Crystal, Symmetry, Theory, E_surf [J m-2]
Y4Co2O9 (111), "C2/m, No. 12", ML-r2SCAN, 1.15